Estimates, from a fitted model

# ML-estimated bandgap [eV]; ML-estimated linear thermal expansion coefficient [×10⁻⁶ K⁻¹]; ML-estimated Debye characteristic temperature [K]; ML-estimated mean atomic volume [Å³]; ML-estimated highest phonon frequency [cm⁻¹]
Hf1.45Ti0.55O4: 3.7 6.8 478 11.3 808
Sm0.6Gd0.4N: 1.2 9 425 15.7 454
Ba4Sb3O8Cl: 3.2 16 234 21 710
Bi4Ca3S9: 1.1 15 232 25 286
SiNi2Se4: 0.9 15 263 18.8 421
PrH0.75I2.25: 3.1 25 150 32 681
In6Te10Ge: 0.9 13 160 34 212
In0.96Ni0.04TaO4: 4.7 4.6 448 11.9 842
CaLa1.25Y0.75Ti3O10: 3.4 11 551 12.0 826
BaCsCO3F (No. 187): 6.1 20 243 18.9 1428
Cu3Hf4CaO12: 2.2 7.9 491 11.2 758
Pb0.58Sn0.42S: 1.0 18 201 25 236
SrGeN2: 3.4 8 402 14.7 826
ZnGeHgS4: 2.6 8 242 22 402
Cs6PS5Br: 3.1 33 128 37 527
AsPIn: 0.75 8 248 23 363
ScTl0.9Rb0.1Te2: 0.66 18 172 31 223
Cd0.66Zn0.34Te: 1.8 6.7 178 31 175
LiMg0.97Zn0.03VO4: 3.4 12 596 10.8 899
SbOBr0.57I0.43: 2.3 23 166 24 547
GdN2: 1.1 11 408 12.6 1108
CsGd0.2Y0.8S2: 3.7 15 249 29 287
MnEuSm2O5: 1.9 10 359 13.9 600
LiYRe4O10: 1.1 7.8 395 11.5 831